GeO4W [I41md] | ML-r2SCAN+U and HSE06 | IR intensity of the most intense mode 1758 km/mol
Al3H6KO14Te2 [P-3] | ML-r2SCAN | IR intensity of the most intense mode 4641 km/mol
F4PdSr [I4/mcm] | ML-r2SCAN | IR intensity of the most intense mode 413 km/mol
AsBNiO5 [P3121] | ML-r2SCAN | IR intensity of the most intense mode 1391 km/mol
As2BaCuO7 [P21/c] | ML-r2SCAN and HSE06 | IR intensity of the most intense mode 737 km/mol
BiCuGeSe4 [I-4] | ML-r2SCAN+rVV10 and r2SCAN | IR intensity of the most intense mode 407 km/mol
C16H18N2O [P-1] | ML-r2SCAN | IR intensity of the most intense mode 1740 km/mol
Ba2SrTe3 [Immm] | ML-r2SCAN+rVV10 and r2SCAN | IR intensity of the most intense mode 241 km/mol
B3BaGeInO9 [P-1] | ML-r2SCAN | IR intensity of the most intense mode 2805 km/mol
GaMo4NaS8 [F-43m] | ML-r2SCAN and PBEsol+U | IR intensity of the most intense mode 671 km/mol
K3TcO2(CF)4 [P-1] | ML-r2SCAN | IR intensity of the most intense mode 804 km/mol
ClHg2N [R-3m] | ML-r2SCAN | IR intensity of the most intense mode 607 km/mol
AsF5Mn [C2/c] | ML-r2SCAN+U and HSE06 | IR intensity of the most intense mode 590 km/mol
BaHf2MgN4 [Cmcm] | ML-r2SCAN | IR intensity of the most intense mode 3239 km/mol
GeMn2S2Se2Zn [Pmn21] | ML-r2SCAN | IR intensity of the most intense mode 326 km/mol
Al2BiLaO6 [P1] | ML-r2SCAN | IR intensity of the most intense mode 1150 km/mol
CdCu2GeS2Te2 [C2] | ML-r2SCAN | IR intensity of the most intense mode 327 km/mol
C14H20ClN [P21] | ML-r2SCAN+rVV10 and r2SCAN | IR intensity of the most intense mode 810 km/mol
LaNi3Si2Zn2 [C2] | ML-r2SCAN | IR intensity of the most intense mode 690 km/mol
La7O24V9 [P1] | ML-r2SCAN+U and HSE06 | IR intensity of the most intense mode 3561 km/mol
CdMgS2 [Pmn21] | ML-r2SCAN+rVV10 and r2SCAN | IR intensity of the most intense mode 309 km/mol
CrF4Li [P21/c] | ML-r2SCAN+U and HSE06 | IR intensity of the most intense mode 455 km/mol
Be2O7V2 [C2/m] | ML-r2SCAN | IR intensity of the most intense mode 4541 km/mol
AgCuLa2O2S2 [P-4m2] | ML-r2SCAN | IR intensity of the most intense mode 2749 km/mol
B2BeCaO5 [P21/c] | ML-r2SCAN | IR intensity of the most intense mode 1214 km/mol
O7S2Sn2 [Cm] | ML-r2SCAN | IR intensity of the most intense mode 1669 km/mol
Ba2O6TaTb [C2221] | ML-r2SCAN | IR intensity of the most intense mode 1564 km/mol
ScSiTe3 [P-31m] | ML-r2SCAN+rVV10 and r2SCAN | IR intensity of the most intense mode 753 km/mol
Ag2AlF5 [Immm] | ML-r2SCAN | IR intensity of the most intense mode 541 km/mol
AgBaGdSTe2 [Cmcm] | ML-r2SCAN+rVV10 and r2SCAN | IR intensity of the most intense mode 361 km/mol
CuF3Rb2 [Pnma] | ML-r2SCAN+rVV10 and r2SCAN | IR intensity of the most intense mode 167 km/mol
B2Mn4O25Se6 [P-3] | ML-r2SCAN+U and HSE06 | IR intensity of the most intense mode 5003 km/mol